Learned estimates of DFT results for possibly hypothetical materials (not first-principles results):

Calculations on orthorhombic Al3InGa6N10 (Pna2_1, no. 33) with ML-r2SCAN yield an energy of formation of -0.88 eV per atom.

Calculations on orthorhombic BiScO3 (bismuth scandate) (Cmmm, no. 65) with ML-r2SCAN+U and HSE06 yield an electronic permittivity of 5.14.